A fitted model's guesses:

ML-r2SCAN+rVV10 shifted to the HSE06 gap run on niobium pentafluoride (NbF5) (Pnma, #62) finished: direct absorption onset at α = 10 μm⁻¹ = 7.57 eV
ML-DFT-r2SCAN run on Ba5Pt2Pd (Cmcm) finished: V/N = 39.3 Å³ per atom
ML-DFT-r2SCAN run on HfHRhMo (F-43m, #216) finished: solar energy absorption of an opaque layer = 42.9 %
ML-DFT-r2SCAN run on amorphous Zr51Si33Mo16 (remark: a learned potential made the glass) finished: mean coordination number ⟨r⟩ = 12.0
ML-r2SCAN + spin-orbit coupling run on sodium palladium bromide NaPdBr3 (P-6m2, #187) finished: conduction band spin-splitting energy = 0.0 meV
ML-DFT-r2SCAN run on Ni3Fe3LiAsP3 (P-6m2, #187) finished: energy by which FM order is favored over the best competing order = -69 meV per magnetic atom
ML-DFT-r2SCAN run on Mg3Ru2Si4 (C2/m) finished: single-crystal elastic constant C33 = 209 GPa
ML-DFT-r2SCAN run on CdGeSbP (Cc) finished: Young's modulus E = 76 GPa
ML-DFT-r2SCAN run on Li2NbBRu (I4/mmm) finished: imaginary permittivity ε″ at 633 nm = 19.8
ML-DFT-r2SCAN run on NbFe4Rh (F-43m) finished: imaginary part of the interband dielectric function at 2 eV = 30.9
ML-DFT-HSE06 run on copper niobium oxide Cu11Nb6O26 (P-1, #2) finished: electronic part of the polarisability (αel) = 58.5 Å³ per formula unit
ML-DFT-r2SCAN run on Mo2Ag3Na3P2O14 (P-31m, #162) finished: lower limit of lattice thermal conductivity = 0.89 W/m-K